Calculated results with some random noise added

| formula | space group | case | theory | result |
|---|---|---|---|---|
| wurtzite GaN | P63mc | substitutional Li on the Ga site adjacent to the B-on-Ga substitution | approximate HSE06 | charge-neutral pair binding energy 0.35 eV |
| diamond cubic Si | - | As occupying one Si site and substitutional Sb on the Si site side by side | approximate HSE06 | fixed-charge binding energy (q = +1) -0.25 eV |